{"formula": "a-In0.79Zr0.11Hf0.1O1.605", "xc": "ML-r2SCAN+rVV10", "remark": "a learned potential made the glass", "Young's modulus [GPa]": 113}
{"formula": "Ba5TeP2O5", "sg": "C2/m", "xc": "ML-HSE06", "electronic permittivity": 4.7}
{"formula": "NiSi2/InAlAs2 (001) contact", "xc": "ML-r2SCAN", "interface energy [J/m²]": 0.9}
{"formula": "Sc6Sn2Sb8S5", "sg": "P-3m1", "case": "(10-10) surface", "xc": "ML-r2SCAN", "surface energy [J/m²]": 0.5}
{"formula": "Ba3PbCl8", "sg": "I4/mmm", "xc": "ML-r2SCAN+rVV10", "mean electron mass [electron masses]": 1.1}
{"formula": "CaZn3Si2", "sg": "C2/m", "xc": "ML-r2SCAN", "energy of formation [eV per atom]": -0.3}
{"formula": "PrAlSn2", "sg": "C2/m", "xc": "ML-r2SCAN", "remark": "4f levels left out", "estimated band gap [eV]": 0.0}
{"formula": "Ca(111) on WSi2(101) (molybdenum disilicide structure)", "xc": "ML-r2SCAN+rVV10", "remark": "this method failed a lab check", "work of separation [J/m²]": 2.5}
{"formula": "CoAl(110) on TaN(10−10) (tungsten carbide structure)", "xc": "ML-r2SCAN+rVV10", "remark": "this method failed a lab check", "work of separation [J/m²]": 2.5}
{"formula": "monolayer Sb2Te3 on Cd(0001)", "xc": "ML-r2SCAN+rVV10 with HSE06 band edges", "remark": "this method failed a lab check", "electron barrier [eV]": -0.3}
{"formula": "RbOH·3H2O", "sg": "P21/c", "xc": "ML-r2SCAN", "electronic permittivity": 2.2}
{"formula": "TlPm3Te2", "sg": "C2/c", "xc": "ML-r2SCAN+rVV10", "shear modulus [GPa]": 32}
{"formula": "HgBeS2", "sg": "P4_2/n", "case": "aluminum-for-beryllium substitution, in the growth environment that most promotes this defect", "xc": "ML-r2SCAN with HSE06 band edges", "remark": "further charges may be stable", "formation energy with Fermi level in mid gap [eV]": 0.1}
{"formula": "KPbIO6(10-10) slab", "sg": "P6_322", "case": "from the bulk band edges", "xc": "ML-r2SCAN", "ionization potential [eV]": 7.3}
{"formula": "Ni2CuB(011) slab", "sg": "Immm", "xc": "ML-r2SCAN", "surface energy [J/m²]": 2.1}
{"formula": "ZnCaIn2(130) slab", "sg": "Cmcm", "xc": "ML-r2SCAN", "surface energy [J/m²]": 0.6}